Estimated by a model fitted to DFT

crystal, space group, system, theory, result
2H-MoS2, P63/mmc, Li_i-Mn_i, ML-estimated HSE06, binding energy (positive if they attract) (Li_i(+1) + Mn_i(0) + e⁻ → Li_i–Mn_i(0)) 0.22 eV
α-quartz O2Si, P3221, Te_O-Zr_Si, surrogate HSE06, binding energy (positive if they attract) (Te_O(0) + Zr_Si(0) → Te_O–Zr_Si(0)) 0.49 eV
monoclinic HfO2, P21/c, F_O-La_Hf, ML-estimated HSE06, binding energy (positive if they attract) (F_O(-1) + La_Hf(-1) → F_O–La_Hf(-2)) 0.54 eV
AlN, -, Zn_Al-Zr_Al, surrogate HSE06, binding energy (positive if they attract) (between neutral defects) 4.36 eV